Values estimated by a neural network for materials that may not exist:

solid solution of tungsten in aluminum at a temperature of 850 K | ML-r²SCAN | grain-boundary segregation free energy ΔG_seg: -0.35 eV
ZrCuGeAs (P4/nmm) | ML-r²SCAN | intrinsic resistivity at 300 K: 18.2 μΩ cm
(100) BO8RbSi3 surface (C2), from the bulk band edges | ML-HSE06 | IP: 8.67 eV
MgNb6O16 (P1) | ML-r²SCAN | formation energy from the elements: -2.90 eV/atom